Cs2PbTa6Cl18 (space group R-3) / ML-r2SCAN / predicted volume deformation potential of the band gap aV: 0.30 eV
Li2CdGeO4 (space group Pnma) / ML-r2SCAN / predicted volume deformation potential of the band gap aV: -2.07 eV
Sr5Os2O10 (space group P63/mmc) / ML-r2SCAN / predicted volume deformation potential of the band gap aV: 1.20 eV
C18Li18O6Mn (space group C2) / ML-r²SCAN+rVV10 / predicted volume deformation potential of the band gap aV: 1.83 eV